# Estimates from a network trained on simulations (not first-principles results)

[ML-DFT-r2SCAN] PbTi on amorphous Al2O3 with 2 O/nm² between them (remark: a learned potential made the glass; this method failed a lab check): effective workfunction Φ_eff = 4.05 eV
[ML-DFT-r2SCAN] Mn3Co on top of amorphous HfO2 (remark: a learned potential made the glass; this method failed a lab check): effective workfunction Φ_eff = 4.12 eV